Task: estimate the ML-r2SCAN+rVV10 result for InTe in bilayer form (remark: this method failed a lab check).
Answer: work of separation W_sep 0.229 J/m²